Within ML-DFT (r2SCAN), cubic ScRh2Cd (Fm-3m, #225) is found to have an E_f of -0.68 eV atom⁻¹.